Surrogate-model predictions

Task: estimate the ML-predicted HSE06 result for the Ca_In-Be_i pair in crystalline InGaZnO4, with Ga and Zn ordered in rows.
Answer: complex binding energy for total charge +1 1.12 eV

Task: estimate the surrogate r2SCAN result for P atom at an interstitial site with charge -1 in BeO (wurtzite).
Answer: diffusion barrier 1.53 eV

Task: estimate the ML-r2SCAN result for P_W + V_W complex in W (Im-3m) (bcc).
Answer: migration barrier 1.92 eV

Task: estimate the ML-predicted HSE06 result for Si substituting for Hf in the first coordination shell of P occupying one Zr site in Hf0.5Zr0.5O2 in hafnia's polar orthorhombic form, with Hf and Zr in alternate (001) planes.
Answer: stabilization energy of the pair in P_Zr(+1) + Si_Hf(+1) → P_Zr–Si_Hf(+2) 0.79 eV

Q: What does ML-predicted HSE06 give for He(i) in the 0 charge state in β-Ga2O3?
A: The activation energy for migration is 0.54 eV.

Task: estimate the surrogate HSE06 result for Sr on In's site next to Ta on In's site in cubic InP (F-43m) (remark: shallow levels aren't counted).
Answer: ε(+1/0) referenced to the valence band edge 1.27 eV

Task: estimate the ML-HSE06 result for Nb_i with charge +3 in rock-salt MgO.
Answer: migration energy 2.02 eV

Q: What does ML-estimated HSE06 give for one W atom in place of a host In atom immediately neighbouring the Sr-on-In substitution in bixbyite In2O3 (Ia-3)?
A: The binding energy for Sr_In(-1) + W_In(+3) → Sr_In–W_In(+2) is 1.32 eV.